Predictions of a model fitted to DFT for materials that may not exist:

Within ML-HSE06 hybrid DFT, the barium copper rhenium oxide Ba2CuReO6 in P-1 is found to have a high-frequency dielectric constant of 5.0.

Ca2ScPO6 in P21/c was studied in ML-r2SCAN meta-GGA, where its high-frequency dielectric constant equals 3.8.

Within ML-r2SCAN meta-GGA, the barium calcium oxide Ba4CaO5 in I4/m is found to have a high-frequency dielectric constant of 4.0.

Within ML-r2SCAN meta-GGA, LaSc(AlO3)2 in P21/m is found to have a high-frequency dielectric constant of 4.2.

Sr2MgSb2 in Ibam was studied in ML-r²SCAN and r²SCAN+rVV10, where its high-frequency dielectric constant equals 8.

Within ML-PBE0, the lutetium hafnium oxide Lu4HfO8 in Cmcm is found to have a high-frequency dielectric constant of 3.4.

Within ML-r²SCAN+rVV10 and PBEsol+U, Cs2MnAs2Se6 in P21/c is found to have a high-frequency dielectric constant of 6.3.

Mn3Cr3O8 in C2/m was studied in ML-HSE06 hybrid DFT, where its high-frequency dielectric constant equals 4.6.

Within ML-r2SCAN meta-GGA, the magnesium hafnium tungsten nitride MgHfWN4 in P4122 is found to have a r2SCAN high-frequency relative permittivity of 7.6.

YCuOSe in P4/nmm was studied in ML-HSE06 hybrid DFT, where its high-frequency dielectric constant equals 6.4.

Na2CdSiO4 in I4/mmm was studied in ML-r2SCAN meta-GGA, where its r2SCAN high-frequency relative permittivity equals 3.0.

Within ML-PBEsol+U, the beryllium ruthenium fluoride BeRuF6 in P-1 is found to have a high-frequency dielectric constant of 2.7.

gadolinium fluoride sulfate (Gd(SO4)F) in Pnma was studied in ML-r2SCAN meta-GGA, where its high-frequency dielectric constant equals 2.7.

Within ML-HSE06, on the structure from r²SCAN, BaMg2(AsO4)2 in R-3 is found to have a high-frequency dielectric constant of 2.9.

Within ML-r2SCAN meta-GGA, the cesium lanthanum fluoride CsLa3F10 in Pmma is found to have a high-frequency dielectric constant of 2.5.

AlAsS4 in P222 was studied in ML-r²SCAN and r²SCAN+rVV10, where its high-frequency dielectric constant equals 4.2.

C8H12N2O6 in P21/c was studied in ML-r2SCAN meta-GGA, where its r2SCAN high-frequency relative permittivity equals 2.7.

MgFe(CO3)2 in P3 was studied in ML-HSE06 hybrid DFT, where its high-frequency dielectric constant equals 2.9.

Ag2MgSiSe2S2 in P2 was studied in ML-r2SCAN meta-GGA, where its r2SCAN high-frequency relative permittivity equals 5.7.

Sr5Si2N6 in C2/m was studied in ML-r2SCAN meta-GGA, where its r2SCAN high-frequency relative permittivity equals 4.9.

Within ML-HSE06 hybrid DFT, Pb2Mg(BO3)2 in C2/c is found to have a high-frequency dielectric constant of 4.1.

Within ML-r²SCAN and r²SCAN+rVV10, beta-cuprous tetrachloroaluminate is found to have a high-frequency dielectric constant of 3.0.

Within ML-r2SCAN meta-GGA, the copper scandium sulfide Cu3ScS3 in R-3 is found to have a high-frequency dielectric constant of 10.

As2Pt3N4O21 in P21/c was studied in ML-HSE06 hybrid DFT, where its high-frequency dielectric constant equals 3.6.